ML estimates for possibly hypothetical materials

Compound	Functional	Remark	Separation work [J m-2]
Cd(0001) on LaInO3(010) (orthorhombic perovskite structure)	ML-r2SCAN+rVV10	this method failed a lab check	1.78
K(110) on MoN(10−11) (δ-MoN structure)	ML-r2SCAN+rVV10	this method failed a lab check	1.08
interface between Os (0001) and BP (110)	ML-r2SCAN+rVV10	this method failed a lab check	3.43
interface between RuAl (110) and NaF (001)	ML-r2SCAN+rVV10	this method failed a lab check	0.39
interface between Na (110) and CaTiO3 (001)	ML-r2SCAN+rVV10	this method failed a lab check	0.83
interface between NiAl (110) and ZnWO4 (010)	ML-r2SCAN+rVV10	this method failed a lab check	0.84
interface between Cu (111) and ZnAl2O4 (001)	ML-r2SCAN+rVV10	this method failed a lab check	0.87
interface between TiN (001) and LiTaO3 (10−10)	ML-r2SCAN+rVV10	this method failed a lab check	1.31
interface between Ru (0001) and ZrO2-terminated BaZrO3 (001)	ML-r2SCAN+rVV10	this method failed a lab check	1.43
interface between Co (0001) and Hf-terminated SrHfO3 (010)	ML-r2SCAN+rVV10	this method failed a lab check	1.47
interface between Pd (111) and Mo-terminated Mo3Si (110)	ML-r2SCAN+rVV10	this method failed a lab check	4.78
interface between TiN (001) and Ti-terminated Ti2SnC (0001)	ML-r2SCAN+rVV10	this method failed a lab check	2.98
interface between Pd (111) and rutile-structured TiO2 (100)	ML-r2SCAN+rVV10	this method failed a lab check	0.79
interface between Au (111) and Li2O (110)	ML-r2SCAN+rVV10	this method failed a lab check	0.93
interface between Pt (111) and CaTiO3 (100)	ML-r2SCAN+rVV10	this method failed a lab check	1.05
interface between TiAl (101) and BeO (11−20)	ML-r2SCAN+rVV10	this method failed a lab check	0.82